Machine-learning estimates, not calculations

Crystal & Functional & Remark & Work of separation [J/m²] \\
\hline
TbTe(100) on top of MnF₂(100) & ML-estimated r²SCAN+rVV10 & this method failed a lab check: work of separation & 1 \\
Rh(111) on a MgF₂(110) (rutile structure) substrate & ML-estimated r²SCAN+rVV10 & this method failed a lab check: a work of adhesion's change between two substrates & 0.6 \\
Pm-3m YAg(110) on C2/m Ni3Sn4(001) & ML-estimated r²SCAN+rVV10 & - & 2.4 \\
TiTe₂(0001) on top of ZrGe₂(010) & ML-estimated r²SCAN+rVV10 & - & 1.2 \\
LaMg₂(110) on top of Fe₄N(110) & ML-estimated r²SCAN+rVV10 & - & 2.5 \\
Fd-3m YRh2(111) on Cmcm Pd3S(001) & ML-estimated r²SCAN+rVV10 & - & 3.8 \\
Im-3m Fe(110) on Pa-3 RuTe2(100) & ML-estimated r²SCAN+rVV10 & this method failed a lab check: work of separation & 2 \\
P63/mcm Zr5Al3C(10-11) on Fm-3m ThN(111) & ML-estimated r²SCAN+rVV10 & - & 2.5 \\
Fd-3m MgAl2O4(110) on F-43m BeTe(110) & ML-estimated r²SCAN+rVV10 & - & 1.4 \\
P63/mmc Co(10-10) on Im-3m Li(100) & ML-estimated r²SCAN+rVV10 & - & 2.3 \\
BaAg₂(011) on top of VP(101̄0) & ML-estimated r²SCAN+rVV10 & - & 1.3 \\
Pm-3m Fe4N(110) on I-42d ZnSnSb2(110) & ML-estimated r²SCAN+rVV10 & this method failed a lab check: work of separation & 2.7 \\
P63/mmc Zn(0001) on R-3m BaGeF6(10-10) & ML-estimated r²SCAN+rVV10 & this method failed a lab check: work of separation & 0.3 \\
MoSi₂(001) on top of LuNbO₄(110) & ML-estimated r²SCAN+rVV10 & this method failed a lab check: work of separation & 1.3 \\
I4/mmm ZrAl3(001) on P63/mcm Zr5Si3(10-10) & ML-estimated r²SCAN+rVV10 & - & 3.4 \\
ZnGa₂Te₄(100) on top of BaSnO₃(100) & ML-estimated r²SCAN+rVV10 & - & 0.4 \\
NbB₂(101̄1) on top of SrTe(100) & ML-estimated r²SCAN+rVV10 & this method failed a lab check: work of separation & 0.8 \\
Ni₃Se₂(101̄1) on top of Y₂C₃(110) & ML-estimated r²SCAN+rVV10 & - & 1.9 \\
BaMg₂P₂(0001) on top of Bi₂Te₂Se(0001) & ML-estimated r²SCAN+rVV10 & - & 0.6 \\
P63/mmc TiSe(10-10) on P-3m1 Co2AlSi2(0001) & ML-estimated r²SCAN+rVV10 & - & 1.2 \\
Rh(100) on top of TlBr(100) & ML-estimated r²SCAN+rVV10 & this method failed a lab check: work of separation & 1 \\
Cmcm NiB(110) on R-3 Y6WO12(10-11) & ML-estimated r²SCAN+rVV10 & this method failed a lab check: work of separation & 1.5 \\
Pd₄Se(100) on top of ZrB₁₂(110) & ML-estimated r²SCAN+rVV10 & - & 3.9 \\
Te(101̄0) on top of ScAl₃C₃(0001) & ML-estimated r²SCAN+rVV10 & - & 1.7 \\